# Values estimated by a neural network for materials that may not exist (not first-principles results)

an ML model of a dielectric-dependent hybrid with spin–orbit coupling run on β-Ga₁.₇₅In₀.₂₅O₃/β-AlGa₀.₅In₀.₅O₃ heterostructure grown on β-Al₀.₅In₀.₂₅Ga₁.₂₅O₃(010) (remark: this method failed a lab check) finished: band offset VBM(β-In₀.₂₅Ga₁.₇₅O₃) − VBM(β-AlIn₀.₅Ga₀.₅O₃) = 0.0 eV
an ML model of a dielectric-dependent hybrid with spin–orbit coupling run on Sr₀.₅Pb₀.₅Ti₀.₂₅Ge₀.₇₅O₃/AgTaO₃ heterostructure grown on SrTiO₃(001) (remark: this method failed a lab check) finished: band offset VBM(Sr₀.₅Pb₀.₅Ti₀.₂₅Ge₀.₇₅O₃) − VBM(AgTaO₃) = 0.3 eV
an ML model of a dielectric-dependent hybrid with spin–orbit coupling run on Sr₀.₅Pb₀.₅Zr₀.₇₅Ti₀.₂₅O₃/BaTiO₃ heterostructure grown on SrTiO₃(001) (remark: this method failed a lab check) finished: band offset VBM(Sr₀.₅Pb₀.₅Zr₀.₇₅Ti₀.₂₅O₃) − VBM(BaTiO₃) = 0.8 eV
an ML model of a dielectric-dependent hybrid with spin–orbit coupling run on SrGe₀.₇₅Hf₀.₂₅O₃/SrZrO₃ heterostructure grown on KTa₀.₇₅Nb₀.₂₅O₃(001) (remark: this method failed a lab check) finished: band offset VBM(SrHf₀.₂₅Ge₀.₇₅O₃) − VBM(SrZrO₃) = 0.5 eV
an ML model of a dielectric-dependent hybrid with spin–orbit coupling run on β-Al₀.₅In₀.₂₅Ga₁.₂₅O₃/β-Ga₀.₅Al₁.₅O₃ heterostructure grown on β-Ga₂O₃(2̄01) (remark: this method failed a lab check) finished: band offset VBM(β-Al₀.₅In₀.₂₅Ga₁.₂₅O₃) − VBM(β-Al₁.₅Ga₀.₅O₃) = 0.5 eV
an ML model of a dielectric-dependent hybrid with spin–orbit coupling run on β-Ga₁.₇₅Al₀.₂₅O₃/β-In₀.₅Al₀.₅GaO₃ heterostructure grown on β-AlIn₀.₅Ga₀.₅O₃(010) (remark: this method failed a lab check) finished: band offset VBM(β-Al₀.₂₅Ga₁.₇₅O₃) − VBM(β-Al₀.₅In₀.₅GaO₃) = -0.1 eV
an ML model of a dielectric-dependent hybrid with spin–orbit coupling run on SrZr0.5Ti0.5O3/KNbO3 on BaSnO3(001) (remark: this method failed a lab check) finished: band offset VBM(SrZr₀.₅Ti₀.₅O₃) − VBM(KNbO₃) = -0.4 eV
an ML model of a dielectric-dependent hybrid with spin–orbit coupling run on BaSnO₃/SrZrO₃ heterostructure grown on SrTiO₃(001) (remark: this method failed a lab check) finished: band offset VBM(BaSnO₃) − VBM(SrZrO₃) = -0.2 eV
an ML model of a dielectric-dependent hybrid with spin–orbit coupling run on β-Ga₁.₅In₀.₅O₃/β-Al₁.₅In₀.₂₅Ga₀.₂₅O₃ heterostructure grown on β-Ga₂O₃(001) (remark: this method failed a lab check) finished: band offset VBM(β-In₀.₅Ga₁.₅O₃) − VBM(β-Al₁.₅In₀.₂₅Ga₀.₂₅O₃) = 0.4 eV
an ML model of a dielectric-dependent hybrid with spin–orbit coupling run on β-AlGaO₃/β-Al₁.₅In₀.₂₅Ga₀.₂₅O₃ heterostructure grown on β-Ga₂O₃(001) (remark: this method failed a lab check) finished: band offset VBM(β-AlGaO₃) − VBM(β-Al₁.₅In₀.₂₅Ga₀.₂₅O₃) = 0.2 eV
an ML model of a dielectric-dependent hybrid with spin–orbit coupling run on NaSb₀.₅Ta₀.₅O₃/Sr₀.₅Ba₀.₅ZrO₃ heterostructure grown on K₀.₅Ag₀.₅TaO₃(001) (remark: this method failed a lab check) finished: band offset VBM(NaTa₀.₅Sb₀.₅O₃) − VBM(Ba₀.₅Sr₀.₅ZrO₃) = -0.1 eV
an ML model of a dielectric-dependent hybrid with spin–orbit coupling run on Ba₀.₅Pb₀.₅Sn₀.₅Ti₀.₅O₃/Ba₀.₅Ca₀.₅Sn₀.₇₅Ge₀.₂₅O₃ heterostructure grown on NaTa₀.₇₅Nb₀.₂₅O₃(001) (remark: this method failed a lab check) finished: band offset VBM(Ba₀.₅Pb₀.₅Sn₀.₅Ti₀.₅O₃) − VBM(Ba₀.₅Ca₀.₅Sn₀.₇₅Ge₀.₂₅O₃) = 1.1 eV
an ML model of a dielectric-dependent hybrid with spin–orbit coupling run on NaSbO₃/KNb₀.₇₅Ta₀.₂₅O₃ heterostructure grown on YLuO₃(001) (remark: this method failed a lab check) finished: band offset VBM(NaSbO₃) − VBM(KTa₀.₂₅Nb₀.₇₅O₃) = -0.5 eV
an ML model of a dielectric-dependent hybrid with spin–orbit coupling run on KNbO₃/PbHfO₃ heterostructure grown on BiSc₀.₇₅Lu₀.₂₅O₃(001) (remark: this method failed a lab check) finished: band offset VBM(KNbO₃) − VBM(PbHfO₃) = -0.6 eV
an ML model of a dielectric-dependent hybrid with spin–orbit coupling run on KSb₀.₇₅Ta₀.₂₅O₃/LaScO₃ heterostructure grown on NaSbO₃(001) (remark: this method failed a lab check) finished: band offset VBM(KTa₀.₂₅Sb₀.₇₅O₃) − VBM(LaScO₃) = -0.9 eV
an ML model of a dielectric-dependent hybrid with spin–orbit coupling run on SrGe₀.₂₅Ti₀.₇₅O₃/CaSnO₃ heterostructure grown on PbSnO₃(001) (remark: this method failed a lab check) finished: band offset VBM(SrTi₀.₇₅Ge₀.₂₅O₃) − VBM(CaSnO₃) = 1.0 eV